Surrogate-model predictions

We ran ML-HSE06 on In on Cd's site next to Nb on Cd's site in zinc-blende CdTe (remark: shallow levels aren't counted) and found that its location of ε(+2/+1) above the valence band edge is 1.12 eV.
We ran ML-r2SCAN on interstitial Au atoms with charge +1 in ZnTe (zinc-blende) and found that its long-range migration barrier is 0.37 eV.
When the nearest-neighbour pair of one Cu atom in an interstitial position and the O vacancy in α-Al2O3 is calculated with surrogate HSE06, the binding energy of the -3 complex is 2.46 eV.
We ran ML-predicted HSE06 on K on Hf's site next to Sc on Hf's site in monoclinic HfO2 and found that its binding energy (positive if they attract) (between neutral defects) is 1.31 eV.
When Y at a Si site beside a Be_Si substitution in β-Si3N4 is calculated with estimated HSE06 (remark: shallow levels aren't counted), the E_C − ε(-1/-2) is 3.99 eV.
When the Se_S-Cu_i pair in 2H-MoS2 is calculated with ML-predicted HSE06 (remark: shallow levels aren't counted), the transition level above valence band (+1/0) is 1.18 eV.
When P at a site normally held by Si paired with the Cu_i defect at nearest-neighbour distance in diamond cubic Si [Fd-3m] is calculated with surrogate HSE06, the binding energy associated with P_Si(+1) + Cu_i(+1) → P_Si–Cu_i(+2) is -0.46 eV.
When the nearest-neighbour pair of Be substituting for Si and one La atom in place of a host Si atom in 4H-SiC [P63mc] is calculated with ML-estimated HSE06, the stabilization energy of the pair in Be_Si(-1) + La_Si(+1) → Be_Si–La_Si(0) is 1.74 eV.
When Ca substituting for Mg paired with a vacancy on the Mg site in rock-salt MgO is calculated with surrogate HSE06, the binding energy (positive if they attract) (Ca_Mg(0) + v_Mg(0) → Ca_Mg–v_Mg(0)) is 0.65 eV.
We ran ML-estimated HSE06 on a La_Ti substitution next to a Cr_i interstitial in anatase TiO2 [I41/amd] (remark: shallow levels aren't counted) and found that its E_C − ε(+2/+1) is 1.44 eV.
We ran ML-predicted HSE06 on Cu on the Be sublattice next to one Na atom in place of a host Be atom in wurtzite BeO and found that its complex binding energy for total charge 0 is 0.79 eV.
We ran ML-predicted r2SCAN on the interstitial Cr atom in charge state -1 in SiGe, ordered as zinc blende (the real alloy is random) and found that its migration energy is 0.71 eV.
We ran estimated HSE06 on a complex of a K_C substitution and a selenium atom occupying a carbon site in cubic diamond (C) (remark: shallow levels aren't counted) and found that its thermodynamic charge transition level (-1/-2) from the valence band is 4.37 eV.
When the Ba_Ga-Mg_Ga pair in ZB GaAs is calculated with estimated HSE06 (remark: shallow levels aren't counted), the transition level above valence band (0/-1) is 0.46 eV.
When a nearest-neighbor pair of Te in place of one O atom and I on the O site in B4 ZnO is calculated with ML-predicted HSE06, the pair binding energy at total charge +3 is -0.2 eV.
When the +1 state of P atom at an interstitial site in Y2O3 (bixbyite) is calculated with surrogate r2SCAN, the diffusion barrier is 1.47 eV.